ML estimates for possibly hypothetical materials:

Calculations on Ni3Sc4(VO4)6 (P-1) with ML-HSE yield an electronic polarisability of 50.0 Å³ per formula unit. Calculations on CdSe (F-43m) with ML-HSE yield an electronic polarisability of 8.5 Å³ per formula unit. With ML-r²SCAN, we obtain for BOBr (P4/nmm) an electronic polarisability of 5.10 Å³ per formula unit. With ML-HSE, we obtain for SrMg2MoN4 (Pmn21) an electronic polarisability of 15.3 Å³ per formula unit. With ML-r2SCAN and r2SCAN+rVV10, we obtain for KTbSiSe4 (P21) an electronic polarisability of 26.1 Å³ per formula unit. With ML-HSE, we obtain for K2Ga2Se5 (C2/c) an electronic polarisability of 34.4 Å³ per formula unit. With ML-HSE, we obtain for Zn2GeS4 (P4/mnc) an electronic polarisability of 20.7 Å³ per formula unit. With ML-r2SCAN and r2SCAN+rVV10, we obtain for MgZn5As2Se3 (Pmc21) an electronic polarisability of 39.1 Å³ per formula unit. Calculations on Co3OF5 (Cm) with ML-r2SCAN+U+rVV10 and HSE06 yield an electronic polarisability of 10.5 Å³ per formula unit. Calculations on AuMgInTe3 (Cm) with ML-HSE yield an electronic polarisability of 33.8 Å³ per formula unit. Calculations on Sr5Al2Sb6 (Pbam) with ML-r2SCAN and r2SCAN+rVV10 yield an electronic polarisability of 70 Å³ per formula unit. With ML-HSE, we obtain for Er3In2Ag5S10 (R-3m) an electronic polarisability of 64.8 Å³ per formula unit. With ML-r2SCAN and r2SCAN+rVV10, we obtain for LiGaTeS (I212121) an electronic polarisability of 14.3 Å³ per formula unit. Calculations on MgSrSe2 (I-42d) with ML-HSE yield an electronic polarisability of 15.0 Å³ per formula unit. With ML-HSE, we obtain for SrRhO4 (I41/a) an electronic polarisability of 11.8 Å³ per formula unit. Calculations on CaTa2O4 (Pbcm) with ML-r²SCAN yield an electronic polarisability of 14.5 Å³ per formula unit. Calculations on Li2BaPtO4 (Pmn21) with ML-HSE yield an electronic polarisability of 12.8 Å³ per formula unit. With ML-HSE, we obtain for UOBr4 (P21) an electronic polarisability of 22.1 Å³ per formula unit. With ML-r2SCAN and r2SCAN+rVV10, we obtain for BaNa2Po2 (P-3m1) an electronic polarisability of 26.4 Å³ per formula unit. Calculations on BaCaPtO3 (C2/m) with ML-HSE yield an electronic polarisability of 12.6 Å³ per formula unit. With ML-r²SCAN, we obtain for Na5NBr2 (P21212) an electronic polarisability of 19.1 Å³ per formula unit. Calculations on CeBiP6Se2N11 (P4/nmm) with ML-HSE yield an electronic polarisability of 41.9 Å³ per formula unit. With ML-HSE, we obtain for In15Te15P2N3 (C2/c) an electronic polarisability of 85 Å³ per formula unit. Calculations on Y4N3F3 (I213) with ML-HSE yield an electronic polarisability of 18.4 Å³ per formula unit.